* Mn9Pb3N2 in P-3m1, no. 164: ML-r2SCAN+rVV10 Drude plasma frequency 2.50 eV
* TiMoSe3 (10-1) surface in P21/m, no. 11: ML-RPBE RPBE ΔE_ads(*O) 0.13 eV
* AlGaN2(10-10) contacted by TiB: ML-DFT-r2SCAN interfacial energy γ 0.74 J m⁻²
* Zr2Pt2GaSb in I-42d, no. 122, point defect O_Sb: ML-r2SCAN with HSE06 band edges (remark: further charges may be stable) ε(0/−1) − Ev 0.56 eV
* Ba4ZnIn3 in P4/mmm, no. 123: ML-DFT-r2SCAN bulk modulus B 24.0 GPa
* triclinic Mg2B2O5, point defect H_i, at the chemical potential limit most favorable to the defect: ML-r2SCAN with HSE06 band edges (remark: further charges may be stable) formation energy with the Fermi level at midgap 1.71 eV
* orthorhombic NaAlF4(010) on tetragonal Ba2SnO4(001): ML-r2SCAN+rVV10 with HSE06 band edges band offset VBM(NaAlF4) − VBM(Ba2SnO4) -4.67 eV
* Cs2ZrBr6 in Fm-3m, (111) surface, from the bulk band edges: ML-DFT-HSE06 IP 6.92 eV